Estimates for ideal, clean interfaces

ML-predicted r2SCAN+rVV10 predicts that a cubic Ba3SnO(100)/orthorhombic Rh2O3(100) junction (remark: this method failed a lab check: work of separation) has a work of separation of 2.91 J/m².

ML-predicted r2SCAN+rVV10 gives a hexagonal MoN(11-20)/cubic Al(100) junction a work of separation of 3.3 J/m².

ML-predicted r2SCAN+rVV10 gives a film of Pt(111) on rhombohedral MoB2-structured MoB2(01−12) (remark: this method has passed no lab check, and failed one on pairs that react) a work of separation of 4.08 J/m².

ML-predicted r2SCAN+rVV10 predicts that a hexagonal Er(0001)/cubic Ta(111) junction has a work of separation of 3.46 J/m².

ML-predicted r2SCAN+rVV10 gives an orthorhombic CoB(001)/rhombohedral NaErS2(10-14) junction (remark: this method failed a lab check: work of separation) a work of separation of 1.27 J/m².

ML-predicted r2SCAN+rVV10 predicts that a film of NiAl(110) on cubic perovskite-structured KMgF3(110) (remark: this method failed a lab check: a work of adhesion's change between two substrates) has a work of separation of 0.55 J/m².

ML-predicted r2SCAN+rVV10 predicts that Pm-3n V3Sn(111) on Fm-3m Cu(111) has a work of separation of 3.3 J/m².

ML-predicted r2SCAN+rVV10 gives P-3m1 TiTe2(0001) on Pnnm Zr2Se(110) a work of separation of 1.85 J/m².

ML-predicted r2SCAN+rVV10 predicts that a cubic GaN(111)A/rhombohedral NaScO2(0001) junction has a work of separation of 1.04 J/m².

ML-predicted r2SCAN+rVV10 gives a cubic BAs(110)/orthorhombic PbZrO3(100) junction a work of separation of 0.71 J/m².

ML-predicted r2SCAN+rVV10 gives a W(100) [Pm-3n]/orthorhombic Pd3Te2(010) junction a work of separation of 3.44 J/m².

ML-predicted r2SCAN+rVV10 predicts that Pmn21 WTe2(001) on C2/m TaSb2(10-1) has a work of separation of 0.33 J/m².

ML-predicted r2SCAN+rVV10 gives a cubic LaMg2(100)/hexagonal LiPd(10-10) junction a work of separation of 2.78 J/m².

ML-predicted r2SCAN+rVV10 predicts that a cubic Bi2Ir2O7(100)/cubic GaN(100) junction (remark: this method failed a lab check: work of separation) has a work of separation of 2.38 J/m².

ML-predicted r2SCAN+rVV10 gives a film of Ir(001) on TiO2-terminated cubic perovskite-structured SrTiO3(001) (remark: this method failed a lab check: a work of adhesion's change between two substrates) a work of separation of 1.92 J/m².

ML-predicted r2SCAN+rVV10 predicts that an orthorhombic Rh2O3(010)/orthorhombic GdAlO3(100) junction has a work of separation of 2.97 J/m².